Estimates for ideal, clean interfaces

{"compound": "B20 PdGa(100) on top of fcc Rh(110)", "method": "ML-estimated r2SCAN+rVV10", "interface separation energy [J m⁻²]": 3.7}
{"compound": "cubic LaPt₂(111) on top of monoclinic MoO₂(101̄)", "method": "ML-estimated r2SCAN+rVV10", "interface separation energy [J m⁻²]": 3.1}
{"compound": "fcc Ac(111) on top of hexagonal Zr(0001)", "method": "ML-estimated r2SCAN+rVV10", "interface separation energy [J m⁻²]": 2.3}
{"compound": "hexagonal Zn(101̄0) on top of bcc W(110)", "method": "ML-estimated r2SCAN+rVV10", "interface separation energy [J m⁻²]": 3.11}
{"compound": "orthorhombic Cu₂SnTe₃(121) on top of hexagonal Zr(101̄1)", "method": "ML-estimated r2SCAN+rVV10", "interface separation energy [J m⁻²]": 2.66}
{"compound": "cubic TiRu(100) on top of cubic HfPdSn(100)", "method": "ML-estimated r2SCAN+rVV10", "remark": "this method failed a lab check: work of separation", "interface separation energy [J m⁻²]": 4.84}
{"compound": "bcc Ta(100) on top of cubic LuRh₂(100)", "method": "ML-estimated r2SCAN+rVV10", "interface separation energy [J m⁻²]": 5.07}
{"compound": "Pa-3 PdSb2(100) on Pm-3m NbO(100)", "method": "ML-estimated r2SCAN+rVV10", "interface separation energy [J m⁻²]": 2.38}